AgNbO3/LaAl0.75Sc0.25O3 on KTaO3(001) by an ML model of a dielectric-dependent hybrid + SOC (remark: this method failed a lab check) => electron barrier from the first layer into the second 2.94 eV
interface of β-AlGaO3 with β-Ga2O3, pseudomorphic on β-AlIn0.5Ga0.5O3(010) by an ML model of a dielectric-dependent hybrid + SOC (remark: this method failed a lab check) => electron barrier from the first layer into the second -1.04 eV
interface of KNbO3 with CaZr0.75Ti0.25O3, pseudomorphic on Sr0.5Pb0.5Zr0.75Ti0.25O3(001) by an ML model of a dielectric-dependent hybrid + SOC (remark: this method failed a lab check) => electron barrier from the first layer into the second 1.52 eV
interface of KNbO3 with Ba0.5Pb0.5HfO3, pseudomorphic on LaYO3(001) by an ML model of a dielectric-dependent hybrid + SOC (remark: this method failed a lab check) => electron barrier from the first layer into the second 1.88 eV
interface of BaTiO3 with LaScO3, pseudomorphic on SrTiO3(001) by an ML model of a dielectric-dependent hybrid + SOC (remark: this method failed a lab check) => electron barrier from the first layer into the second 2.81 eV
β-Al0.75In0.25GaO3/β-Al1.5In0.5O3 on β-Al0.75In0.25GaO3(010) by an ML model of a dielectric-dependent hybrid + SOC (remark: this method failed a lab check) => electron barrier from the first layer into the second 0.29 eV
SrHf0.5Ti0.5O3/BaSnO3 on PbHfO3(001) by an ML model of a dielectric-dependent hybrid + SOC (remark: this method failed a lab check) => electron barrier from the first layer into the second -1.84 eV
LaSc0.25In0.75O3/La0.5Y0.5ScO3 on KTaO3(001) by an ML model of a dielectric-dependent hybrid + SOC (remark: this method failed a lab check) => electron barrier from the first layer into the second 0.61 eV
β-Al1.25Ga0.75O3/β-Al0.75In0.5Ga0.75O3 on β-Al0.25In0.25Ga1.5O3(010) by an ML model of a dielectric-dependent hybrid + SOC (remark: this method failed a lab check) => electron barrier from the first layer into the second -1.25 eV
interface of β-Al1.25In0.25Ga0.5O3 with β-Al1.5In0.25Ga0.25O3, pseudomorphic on β-Al0.5In0.25Ga1.25O3(−201) by an ML model of a dielectric-dependent hybrid + SOC (remark: this method failed a lab check) => electron barrier from the first layer into the second 0.23 eV
interface of β-Al0.25In0.5Ga1.25O3 with β-(In0.25Ga0.75)2O3, pseudomorphic on β-Al0.5Ga1.5O3(001) by an ML model of a dielectric-dependent hybrid + SOC (remark: this method failed a lab check) => electron barrier from the first layer into the second -0.14 eV
interface of Ba0.5Pb0.5ZrO3 with SrZrO3, pseudomorphic on Ba0.5Pb0.5Hf0.75Ge0.25O3(001) by an ML model of a dielectric-dependent hybrid + SOC (remark: this method failed a lab check) => electron barrier from the first layer into the second 0.73 eV
interface of β-(Al0.625Ga0.375)2O3 with β-Al1.25In0.25Ga0.5O3, pseudomorphic on β-Al0.75Ga1.25O3(−201) by an ML model of a dielectric-dependent hybrid + SOC (remark: this method failed a lab check) => electron barrier from the first layer into the second -0.31 eV
interface of PbTiO3 with Sr0.5Pb0.5Hf0.5Ge0.5O3, pseudomorphic on PbSn0.5Ti0.5O3(001) by an ML model of a dielectric-dependent hybrid + SOC (remark: this method failed a lab check) => electron barrier from the first layer into the second 1.70 eV
β-Al0.75Ga1.25O3/β-Al1.25In0.5Ga0.25O3 on β-Ga2O3(−201) by an ML model of a dielectric-dependent hybrid + SOC (remark: this method failed a lab check) => electron barrier from the first layer into the second 0.05 eV
interface of PbTiO3 with Ca0.5Pb0.5SnO3, pseudomorphic on SrTiO3(001) by an ML model of a dielectric-dependent hybrid + SOC (remark: this method failed a lab check) => electron barrier from the first layer into the second 0.85 eV
interface of Ca0.5Pb0.5HfO3 with Sr0.5Pb0.5SnO3, pseudomorphic on BaZr0.5Sn0.5O3(001) by an ML model of a dielectric-dependent hybrid + SOC (remark: this method failed a lab check) => electron barrier from the first layer into the second -1.88 eV
interface of KTa0.25Nb0.75O3 with KNbO3, pseudomorphic on NaTaO3(001) by an ML model of a dielectric-dependent hybrid + SOC (remark: this method failed a lab check) => electron barrier from the first layer into the second -0.10 eV
β-Al0.5Ga1.5O3/β-Al1.25In0.25Ga0.5O3 on β-Al0.25In0.25Ga1.5O3(010) by an ML model of a dielectric-dependent hybrid + SOC (remark: this method failed a lab check) => electron barrier from the first layer into the second 0.28 eV
interface of LaAl0.75Sc0.25O3 with BaHf0.75Sn0.25O3, pseudomorphic on BaSn0.5Ge0.5O3(001) by an ML model of a dielectric-dependent hybrid + SOC (remark: this method failed a lab check) => electron barrier from the first layer into the second -0.09 eV
interface of Na0.5Ag0.5Ta0.5Nb0.5O3 with K0.5Na0.5NbO3, pseudomorphic on Na0.5Ag0.5TaO3(001) by an ML model of a dielectric-dependent hybrid + SOC (remark: this method failed a lab check) => electron barrier from the first layer into the second -0.40 eV
interface of Sr0.5Pb0.5ZrO3 with KTaO3, pseudomorphic on PbZr0.75Sn0.25O3(001) by an ML model of a dielectric-dependent hybrid + SOC (remark: this method failed a lab check) => electron barrier from the first layer into the second -1.57 eV
β-AlGaO3/β-Al1.5In0.5O3 on β-Al0.25Ga1.75O3(001) by an ML model of a dielectric-dependent hybrid + SOC (remark: this method failed a lab check) => electron barrier from the first layer into the second -0.12 eV
interface of AgTaO3 with PbHf0.25Sn0.75O3, pseudomorphic on YInO3(001) by an ML model of a dielectric-dependent hybrid + SOC (remark: this method failed a lab check) => electron barrier from the first layer into the second 0.21 eV